{"formula": "In0.125Al0.875P/In0.3125Al0.6875As0.375P0.625 on GaAs(001)", "xc": "ML-HSE06 + spin-orbit coupling", "remark": "this method failed a lab check", "conduction-band offset (In0.3125Al0.6875As0.375P0.625 minus In0.125Al0.875P) [eV]": 0.3}
{"formula": "KO3RbSe", "sg": "P-3m1, No. 164", "xc": "ML-r2SCAN", "isotope-pure κ_ph at room temperature, averaged over directions (BTE, r2SCAN) [W m⁻¹ K⁻¹]": 1.0}
{"formula": "IrSn3Y", "sg": "I4mm, No. 107", "case": "Y–Ir antisite pair, charge: 0", "xc": "ML-r2SCAN", "formation energy of a pair of neighbouring anti-site defects [eV]": 2.8}
{"formula": "CrGaO6Te", "sg": "P-31c, No. 163", "xc": "ML-r2SCAN+U and HSE06", "static dielectric constant κ": 12}